| Formula | Space group | Functional | Remark | Highest phonon wavenumber at q = 0 (without LO–TO splitting) [cm-1] |
|---|---|---|---|---|
| CsF·2H₂O | Pmc2₁ | ML-r2SCAN+rVV10 | without LO-TO splitting | 3611 |
| RbDy2Br7 | Pnma | ML-r2SCAN+rVV10 | without LO-TO splitting | 197 |
| Rh₃Mo₃Cu₂Ta₆Y₃O₃₄ | C2/c | ML-r2SCAN | without LO-TO splitting | 890 |
| ScRbHBAs₂O₉ | P-1 | ML-r2SCAN | without LO-TO splitting | 3347 |
| MgPtTeO6 | P312 | ML-r2SCAN | without LO-TO splitting | 691 |
| InNd₃O₆ | R-3 | ML-r2SCAN | without LO-TO splitting | 580 |
| Ba3YB24 | P4/mmm | ML-r2SCAN | without LO-TO splitting | 1190 |
| Al₄BaO₇ | C2/c | ML-r2SCAN | without LO-TO splitting | 953 |
| AlInZnO₄ | Pmma | ML-r2SCAN | without LO-TO splitting | 731 |
| PaAuCsTe₃ | Cmcm | ML-r2SCAN | without LO-TO splitting | 154 |
| LuTe₄ | P4/mcc | ML-r2SCAN+rVV10 | without LO-TO splitting | 162 |
| SiSb | C2/m | ML-r2SCAN | without LO-TO splitting | 490 |
| In₃AlNd₁₆C₂O₂₉ | P1 | ML-r2SCAN | without LO-TO splitting | 1258 |
| BaAg2MgTa2O8 | P-3 | ML-r2SCAN | without LO-TO splitting | 870 |
| CaC₂O₅ | Pna2₁ | ML-HSE06 | without LO-TO splitting | 1765 |
| VPr₂AsO₆ | R-3m | ML-r2SCAN+U | without LO-TO splitting | 748 |
| In₅P₃S₃ | Pmm2 | ML-HSE06 | without LO-TO splitting | 379 |
| sodium cobalt phosphate | P2₁/c | ML-r2SCAN+U | without LO-TO splitting | 1162 |
| Na4Li8Co2Bi3TeO18 | C2 | ML-r2SCAN+U | without LO-TO splitting | 658 |
| Hf₂Ge | I4/mcm | ML-r2SCAN | without LO-TO splitting | 245 |
| chromium vanadate | Cmmm | ML-r2SCAN+U | without LO-TO splitting | 781 |
| TaScMg₂O₆ | P3m1 | ML-r2SCAN | without LO-TO splitting | 799 |
| Au₃Fr₃Br₈Cl₄ | R-3 | ML-r2SCAN+rVV10 | without LO-TO splitting | 310 |
| nitromagnesite (Mg(NO₃)₂·6H₂O) | - | ML-r2SCAN+rVV10 | without LO-TO splitting | 3762 |
| Ag₂Cr₂ZnTl₆Ti₆O₂₃ | Amm2 | ML-r2SCAN | without LO-TO splitting | 849 |
| thallium(III) chloride | Cmcm | ML-r2SCAN+rVV10 | without LO-TO splitting | 279 |
| Cu5V2O10 | P21/c | ML-r2SCAN | without LO-TO splitting | 904 |
| USrP₂S₈ | P4₂/mbc | ML-r2SCAN+rVV10 | without LO-TO splitting | 605 |
| SnPTe₃ | R-3 | ML-r2SCAN | without LO-TO splitting | 396 |
| TiK₂Ge₆O₁₅ | P-1 | ML-r2SCAN | without LO-TO splitting | 938 |
| K3In3S2O4 | I212121 | ML-r2SCAN | without LO-TO splitting | 647 |
| Cr₃Nb₆Ti₄Se₁₄ | P-1 | ML-r2SCAN | without LO-TO splitting | 306 |